Ca3La2YTe6 in #12 by ML-r2SCAN+rVV10 -> ΔEf -1.82 eV/atom
MgInBi in #62 by ML-r2SCAN+rVV10 -> ΔEf -0.07 eV/atom
a-(MgO)0.75(ZrO2)0.25 by ML-r2SCAN (remark: a learned potential made the glass) -> DC dielectric constant 14.3
Be2SnSiP4 in #82, Si–Sn antisite pair, charge: 0 by ML-r2SCAN -> energy required to interchange two atoms on nearby lattice sites -0.08 eV
C12H22YO14 in #5 by ML-HSE06 -> electronic part of the relative permittivity (εel) 2.41
SrCaNb2O6F2 in #2 by ML-r2SCAN -> bulk modulus 86 GPa
SrCa3Sb4S8F4 in P1 by ML-DD-r2SCANH with spin-orbit coupling -> estimated band-gap energy 1.75 eV
amorphous Si51Y49 oxide by ML-r2SCAN with HSE06's shift (remark: a learned potential made the glass; this method failed a lab check) -> estimated Tauc band gap 6.30 eV
Nd2GeB2O8 in #60 by ML-r2SCAN -> κL (avg., isotopically pure, 300 K, r2SCAN-BTE) 4.9 W/(m K)
fcc zinc, isolated Ag impurity by ML-r2SCAN -> solution energy relative to the elemental solute 0.24 eV
Cs5Zn3Au2S5 in P1, (001) surface by ML-r2SCAN+rVV10 -> surface energy σ 0.25 J/m^2
Ga2MgS3(010) surface in #44 by ML-r2SCAN -> ionization energy 6.18 eV
barium zirconate in #20, substitutional Y on the Ba site (Y_{Ba}), at the defect's most favorable μ limit by ML-r2SCAN with HSE06 band edges (remark: further charges may be stable) -> ΔHf (EF = E_VBM + Eg/2) -0.47 eV
junction between InxGa1−xAs (x = 0.125) and In0.125Al0.5Ga0.375As on a (001) GaAs substrate by ML-HSE06+SOC (remark: this method failed a lab check) -> hole barrier from In0.125Ga0.875As into In0.125Al0.5Ga0.375As 0.28 eV
amorphous Cu49Zr51 by ML-r2SCAN (remark: a learned potential made the glass) -> mass density (ρ) 7.37 g cm⁻³
W3Ru3Cd in #164 by ML-r2SCAN -> estimated band-gap energy 0.00 eV
BaCuO2Cl in #63, T = 300 K by ML-r2SCAN -> isotopically pure lattice thermal conductivity 5.4 W/(m K)
BaGe5O11 in P4/n by ML-r2SCAN -> estimated band-gap energy 3.84 eV
ZnTiSbAs in #9, Ti monovacancy (V_{Ti}), at the defect's most favorable μ limit by ML-r2SCAN+rVV10 with HSE06 band edges (remark: further charges may be stable) -> ΔHf (EF = E_VBM + Eg/2) 1.72 eV
Al0.0625Ga0.9375As0.9375Sb0.0625/ZnSe0.6875Te0.3125 on GaAs(001) by ML-HSE06+SOC (remark: this method failed a lab check) -> electron barrier from Al0.0625Ga0.9375As0.9375Sb0.0625 into ZnSe0.6875Te0.3125 0.21 eV
LiSr2ReN4 in #11 by ML-HSE06 -> electronic part of the relative permittivity (εel) 4.72
La3Au2Al2 in #71 by ML-r2SCAN -> shear modulus 18.1 GPa
HfGa2/CdS(0001) interface by ML-r2SCAN with HSE06 band edges (remark: this method failed a lab check) -> n-type Schottky barrier -0.29 eV
Ga in Rh at 500 K by ML-r2SCAN -> free energy change per solute atom on segregation from the bulk to grain boundaries -0.33 eV
FeCo4Ni7 in #123 by ML-r2SCAN -> estimated band-gap energy 0.00 eV
ScSi2Ag6PdPt6(0001) surface in #187 by ML-r2SCAN -> workfunction 4.52 eV
scandium aluminate in #62, substitutional vanadium on the Sc site by ML-r2SCAN with HSE06 band edges (remark: further charges may be stable) -> (0/+1) CTL above the VBM 2.42 eV
junction between InxAl1−xSb (x = 0.5) and Zn0.0625Mg0.9375S0.5Se0.5 on a (110) AlAs substrate by ML-HSE06+SOC (remark: this method failed a lab check) -> electron barrier from In0.5Al0.5Sb into Zn0.0625Mg0.9375S0.5Se0.5 0.54 eV
Cs2K4S3 in #12, substitutional Dy on the K site (Dy_{K}) by ML-HSE06 (remark: further charges may be stable; 4f levels left out) -> (0/+1) CTL above the VBM 3.04 eV
cubic Cu3NbS4(100) covered by orthorhombic Sr3SiO(100) by ML-r2SCAN+rVV10 (remark: this method failed a lab check) -> work of separation (WoS) 1.41 J/m^2
Mn3ZnCdH6O5 in #31 by ML-HSE06 -> electronic part of the relative permittivity (εel) 3.66
NiSb/SiGe(110) interface by ML-r2SCAN -> interfacial energy 0.69 J/m^2